A fitted model's guesses for real and hypothetical materials (not first-principles results).

Crystal & Space group & Method & Remark & Result \\
\hline
SrMg$_2$V$_3$F$_{15}$ & C2/m, #12 & ML-hybrid DFT (HSE06) & - & electronic permittivity 2.19 \\
non-crystalline 48.1Al$_2$O$_3$·28.1SiO$_2$·17.8MgO·5.9TiO$_2$ & - & ML-DFT (r2SCAN) & a learned potential made the glass & formation energy -3.06 eV/atom \\